SiGeMoO6 (No. 163), at T = 300 K by ML-r2SCAN+U => isotopically pure lattice thermal conductivity 19.0 W/(m K)
In2MgHg4Te8 (No. 119) by ML-r2SCAN+rVV10 => mean lattice thermal conductivity with one isotope of each element at 300 K by the Boltzmann equation in r2SCAN 0.59 W/(m K)
Cu2Cd5Mn2O9 (No. 2), at T = 300 K by ML-r2SCAN+U => isotopically pure lattice thermal conductivity 4.3 W/(m K)
SnGa2Re (No. 136) by ML-r2SCAN+rVV10 => mean lattice thermal conductivity with one isotope of each element at 300 K by the Boltzmann equation in r2SCAN 5.7 W/(m K)